Surrogate-model predictions

crystal  space group  system  method  remark  result
m-hafnium(IV) oxide  -  substitutional Ca on the Hf site neighboring substitutional Cd on the Hf site (Ca_Hf–Cd_Hf)  ML-DFT-HSE06  -  binding energy Eb (Fermi level in the middle of the gap, isolated defects minus complex) -0.71 eV
Ga2O3  C2/m  La migration by the vacancy mechanism, β-phase, on Ga's site, paired with a vacancy of Ga, charge -3  surrogate DFT-r2SCAN  -  migration barrier 2.49 eV
4H-carborundum  -  vacancy-assisted diffusion of substitutional La on C sites, doubly negative  ML-DFT-r2SCAN  -  migration barrier 4.41 eV
theta-aluminum(III) oxide  C2/m  substitutional Ga on the Al site neighboring substitutional S on the O site (Ga_Al–S_O)  ML-predicted DFT-HSE06  shallow levels aren't counted  (2+/0) level relative to the valence band maximum 1.18 eV